ScRhPdBi (space group F-43m) / ML-DFT (r2SCAN) / formation energy -0.63 eV per atom
(11-20) ZnW6O12 surface (space group R-3) / ML-r²SCAN+rVV10 / ionization energy 5.43 eV
Al3Pt8 (space group C2/m), (010) surface / ML-DFT (r2SCAN) / E_surf 1.96 J/m2
ErMn2(110) (Fd-3m) on an AlGa3N4(010) [wurtzite (11-20)] substrate / ML-r²SCAN+rVV10 (remark: this method failed a lab check) / ideal work of separation (W_sep) 2.59 J/m2
BIn7N8 (space group Cm) / ML-DFT (r2SCAN) / clamped-ion permittivity ε_∞ computed with the r2SCAN functional 7.92
ZnSiAs2 (space group I-42d), B(Si) defect / ML-hybrid DFT (HSE06) (remark: further charges may be stable) / transition level ε(0/-) measured from the VBM 0.03 eV
Na2Se3 (space group Cmc21) / ML-r²SCAN and r²SCAN+rVV10 / static relative permittivity 11.6
(110) SrNi4Sb12 surface (space group Im-3) / ML-RPBE / RPBE adsorption energy of N 1.18 eV
Sn2Sb2Te5 (space group P-3m1) / ML-PBEsol with spin–orbit coupling / bulk resistivity at room temperature 72 μΩ-cm
TiGa3 deposited on 4H-SiC(0001) / ML-DFT (r2SCAN) / interfacial energy 1.52 J/m2
Au8RuP7F48 (space group Pnma) / ML-r²SCAN+rVV10 / formation energy -2.14 eV per atom
Sr5Co5Br3Cl2O10 (space group P21) / ML-r²SCAN+U / K_0 55 GPa